Output of a DFT surrogate for materials that may not exist.

At the ML-r²SCAN level, NaKIrF6 (space group P-31c) shows a cohesive energy with spin-orbit coupling of 3.9 eV/atom.
At the ML-r²SCAN level, tetragonal Ir₂CrZn (space group No. 123) shows a cohesive energy with spin-orbit coupling of 4.7 eV/atom.
At the ML-r²SCAN+rVV10 level, tetragonal Bi₃Ba₆O₂ (space group No. 139) shows a cohesive energy with spin-orbit coupling of 4.1 eV/atom.
At the ML-r²SCAN level, tetragonal ZnAu₂Pd₂ (space group No. 139) shows a cohesive energy with spin-orbit coupling of 3.7 eV/atom.
According to ML-r²SCAN, K2SrHfH8 (space group I-4) has a cohesive energy with spin-orbit coupling of 2.8 eV/atom.
At the ML-r²SCAN level, orthorhombic Sn₃FeLa₄ (space group No. 25) shows a cohesive energy with spin-orbit coupling of 4.3 eV/atom.
At the ML-r²SCAN+rVV10 level, monoclinic Ni₅MgAs₄ (space group No. 11) shows a cohesive energy with spin-orbit coupling of 4.1 eV/atom.
According to ML-r²SCAN, monoclinic RuZr₄Nb (space group No. 12) has a cohesive energy with spin-orbit coupling of 6.0 eV/atom.
At the ML-r²SCAN level, cubic InAuGe (space group No. 216) shows a cohesive energy with spin-orbit coupling of 3.3 eV/atom.
According to ML-r²SCAN, KLa4AuO8 (space group Cmmm) has a cohesive energy with spin-orbit coupling of 6.0 eV/atom.
According to ML-r²SCAN, orthorhombic TiCa₆Mg (space group No. 38) has a cohesive energy with spin-orbit coupling of 2.3 eV/atom.
At the ML-r²SCAN level, Ti7Sb8Os2Pd4Pt2 (space group P4/mmm) shows a cohesive energy with spin-orbit coupling of 4.7 eV/atom.
According to ML-r²SCAN, rhombohedral CaAu₄Si₂Be (space group No. 166) has a cohesive energy with spin-orbit coupling of 4.0 eV/atom.
According to ML-r²SCAN, tetragonal InPdRe (space group No. 107) has a cohesive energy with spin-orbit coupling of 4.5 eV/atom.
According to ML-r²SCAN, orthorhombic Pt₃MgO₂ (space group No. 65) has a cohesive energy with spin-orbit coupling of 4.6 eV/atom.
According to ML-r²SCAN, tetragonal Zn₈Fe₅Ge₁₀Rh₁₂ (space group No. 99) has a cohesive energy with spin-orbit coupling of 4.2 eV/atom.
At the ML-r²SCAN level, orthorhombic AlIr₁₄Pd (space group No. 38) shows a cohesive energy with spin-orbit coupling of 6.2 eV/atom.
According to ML-r²SCAN, hexagonal SnAl₃PtY₃Ge (space group No. 174) has a cohesive energy with spin-orbit coupling of 4.8 eV/atom.
At the ML-r²SCAN+rVV10 level, tetragonal InTlNa₂Se₄ (space group No. 82) shows a cohesive energy with spin-orbit coupling of 2.9 eV/atom.
At the ML-r²SCAN level, Ca8Mg4Ga16Ni3Au9 (space group Cm) shows a cohesive energy with spin-orbit coupling of 3.4 eV/atom.
According to ML-r²SCAN, triclinic ZnBi₆As₂O₁₄F₂ (space group No. 1) has a cohesive energy with spin-orbit coupling of 3.8 eV/atom.
According to ML-r²SCAN, tetragonal Ta₄NbGe₁₀ (space group No. 139) has a cohesive energy with spin-orbit coupling of 5.2 eV/atom.
According to ML-r²SCAN, ZrWCrO8 (space group R3) has a cohesive energy with spin-orbit coupling of 6.0 eV/atom.
At the ML-r²SCAN level, tetragonal In₂AgNi₂ (space group No. 127) shows a cohesive energy with spin-orbit coupling of 3.3 eV/atom.